Surrogate-model predictions for materials that may not exist (not simulated directly):

Ag2CdTiSe4 (space group #31), Ag_i migration, path: the easiest by ML-r²SCAN+rVV10 on a learned potential's paths → migration barrier 0.10 eV
Mg3Sc2Ni9SbC4 (space group #221) by ML-DFT (r2SCAN) → bulk modulus 165 GPa
CoBi3 (space group P21/c) by ML-r²SCAN+rVV10 → formation energy 0.14 eV/atom
amorphous Ta96Si4 oxide by ML-r²SCAN with HSE06's shift (remark: a learned potential made the glass; this method failed a lab check) → predicted Tauc gap 4.69 eV
Ag4Zn4In (space group Cm) by ML-DFT (r2SCAN) → formation energy 0.02 eV/atom
calcium sulfate (space group #62) by ML-hybrid DFT (HSE06) → predicted band gap 8.24 eV
Na2Hf(OH)6 bilayer by ML-r²SCAN+rVV10 (remark: this method failed a lab check) → work of separation 0.456 J/m²
MoZr3N4(20-23) slab (space group #194) by ML-DFT (r2SCAN) → work function 3.19 eV
amorphous Si77H23 at 2.140 g/cm³ by ML-DFT (r2SCAN) (remark: a learned potential made the glass) → static dielectric constant 13.6
HgAl2S4 (space group #82) by ML-DFT (r2SCAN) → shear modulus 22.6 GPa
Rh2P in contact with AlN (10-10) by ML-r²SCAN with HSE06 band edges (remark: this method failed a lab check) → electron barrier 2.65 eV
rubidium tungstate (space group #12), Sr on the Rb site (Sr_Rb) by ML-hybrid DFT (HSE06) (remark: further charges may be stable) → transition level above valence band (0/-1) 6.18 eV
Ac3Zn2Ga9(123) slab (space group #71) by ML-DFT (r2SCAN) → work function 3.68 eV
Al2AsN (space group I-42d), (102) surface, from the bulk band edges by ML-DFT (r2SCAN) → ionization potential 5.64 eV
Si9Sb7Te59Se25 glass (at.%) by ML-r²SCAN+D3 (remark: a learned potential made the glass) → formation energy -0.02 eV/atom
CuNi4Th6N11 (space group Immm), (001) surface by ML-r²SCAN+rVV10 → work function 2.88 eV
La3Ge2(110) slab (space group #127) by ML-DFT (r2SCAN) → work function 2.58 eV
Zr15MoIr16 (space group Cmmm), (110) surface by an ML model of the study of adsorption in HSE06 (starting from r²SCAN's structures) → adsorption energy of H by HSE06 -0.94 eV
TlBa6In2Ta3O18 (space group I4/m) by ML-DFT (r2SCAN) → bulk modulus 149 GPa
La3As2S (space group Immm) by ML-DFT (LDA) → formation energy -1.94 eV/atom
Zr3GeC2(10-12) slab (space group #194) by ML-DFT (r2SCAN) → surface energy 2.14 J/m2
Cs2KLi6As3 (space group #59), neutral Cs vacancy (V_Cs), Cs-rich by ML-DFT (r2SCAN) → formation energy 1.71 eV
ErAu in contact with AlGaN2 (0001) by ML-DFT (r2SCAN) → interface energy 0.46 J/m²
(SiO2)0.837(Y2O3)0.163 glass by an ML model of a learned potential → density 3.02 g/cm³
amorphous Si57La25Al18 oxynitride with 40% N by ML-DFT (r2SCAN) (remark: a learned potential made the glass) → formation energy -2.39 eV/atom
YHfN2 (space group I41/amd) by ML-DFT-PBEsol → resistivity at 300 K 12.7 μΩ cm
amorphous As24Ge18Si17Se41 by ML-r²SCAN+D3 (remark: a learned potential made the glass) → formation energy -0.13 eV/atom
In0.1875Ga0.8125As0.5P0.5/In0.1875Al0.1875Ga0.625As heterostructure, strained to InP (001) by ML-HSE06 + SOC (remark: this method failed a lab check) → hole barrier from the first layer into the second 0.01 eV
P8Te30Se62 glass (at.%) by ML-r²SCAN+rVV10 (remark: a learned potential made the glass) → formation energy 0.09 eV/atom
hexagonal MnTe (10-10) covered by fcc Cu (100) by ML-r²SCAN+rVV10 with HSE06 band edges (remark: this method failed a lab check) → electron barrier 0.75 eV
Ba5Mg5Ag (space group #187) by ML-DFT (r2SCAN) → plasma frequency 2.07 eV
Sr3Te2Se (space group #164) by ML-hybrid DFT (HSE06) → predicted band gap 2.44 eV